However they are worded, all statements below give machine-learned estimates of the named method's results, not calculations or measurements. Some random noise has been added.

Our surrogate r²SCAN+rVV10 estimate of the relaxed work of separation (cost per unit area of detaching the film, with the impurity on the more favourable face) for NiGe (111) covered first with S impurities at 1.2e15 cm⁻² and then with Cd (0001) (remark: this method has passed no lab check, and failed one on pairs that react) is about 1.07 J/m².
The table lists the surrogate r²SCAN+rVV10 separation energy per unit area (after relaxation, impurity kept on the side that minimizes the energy) for the Sb (0001)/corundum-structured Al₂O₃ (0001) junction incorporating an amount of F equivalent to 1.56 ML (remark: this method failed a lab check: a work of adhesion's change between two substrates) as about 1.6 J/m².
Checked the surrogate r²SCAN+rVV10 relaxed work of adhesion for Au (111)/Co-ended CoSi (111) with a sheet density of 8.0e14 Cl atoms per cm² between film and substrate (remark: this method has passed no lab check, and failed one on pairs that react) and got 0.5 J/m².
Entry for Ag (111)/baddeleyite-structured ZrO₂ (-111) with 0.28 ML of O between film and substrate (remark: not checked against measurements): surrogate DFT-r2SCAN work of separation after relaxation = 0.9 J/m².
The surrogate r²SCAN+rVV10 prediction for the relaxed work of adhesion of the interface between Al (111) and Nb-ended NbB₂ (0001) containing F at 0.67 monolayer coverage (remark: this method has passed no lab check, and failed one on pairs that react) is 0.90 J/m².
System: Os (0001) on Nb₂O₅ (111) with 1.2e15 atoms/cm² of Cl trapped beneath the film (remark: this method failed a lab check: a work of adhesion's change between two substrates); functional: surrogate r²SCAN+rVV10; relaxed interfacial work of separation: 0.63 J/m².
In the case of Sn (100) on OsB₂ (210) with an amount of Mg equivalent to 0.25 ML trapped beneath the film (remark: this method has passed no lab check, and failed one on pairs that react), the relaxed film-substrate work of separation from surrogate r²SCAN+rVV10 is 1.55 J/m².
Based on surrogate r²SCAN+rVV10, the interfacial work of separation for the Pb (111)-on-AlF₃ (01-12) interface carrying 1.0e15 P atoms per square centimetre (remark: this method failed a lab check: a work of adhesion's change between two substrates) is estimated at 0.54 J/m².
With surrogate r²SCAN+rVV10, the work of separation (relaxed, with the impurity staying on whichever surface gives the lower energy) for a layer of TiAl (101) on a substrate of polar orthorhombic hafnia-structured HfO₂ (110) with F impurities at 4.1e14 cm⁻² sandwiched between them (remark: this method failed a lab check: a work of adhesion's change between two substrates) is 1.29 J/m².
In this work, the work of adhesion (energy per area to part the interface into relaxed surfaces, leaving the impurity where the energy is lower) for the CuAu (101)/Si-ended La₂SiO₅ (010) stack with 12.9 atoms/nm² of Cl between the layers (remark: not checked against measurements) at the surrogate DFT-r2SCAN level is about 0.2 J/m².
Using surrogate DFT-r2SCAN, we find that the relaxed separation work (lower of the values for leaving the impurity on the film or on the substrate) for Ta (110) deposited over an amount of Cl equivalent to 1.09 ML on baddeleyite-structured HfO₂ (-111) (remark: not checked against measurements) is about 0.4 J/m².
The short answer is that the surrogate r²SCAN+rVV10 work of separation for a layer of Pt (001) on a substrate of LiTaO₃ (10-10) with Si at 7.1 atoms per nm² sandwiched between them (remark: this method failed a lab check: a work of adhesion's change between two substrates) is 1.69 J/m².
Surrogate r²SCAN+rVV10 predicts the relaxed adhesion energy (work per area to split the interface, minimized over which surface keeps the impurity) for Co (0001) bonded to Al-ended V₂AlC (0001) with 6.0e14 atoms/cm² of N in between (remark: this method has passed no lab check, and failed one on pairs that react) to be about 3.1 J/m².
For the interfacial work of separation for Re (0001) bonded to VB (111) with 1.0e15 C atoms per square centimetre in between (remark: not checked against measurements), the surrogate DFT-r2SCAN value is about 4.2 J/m².
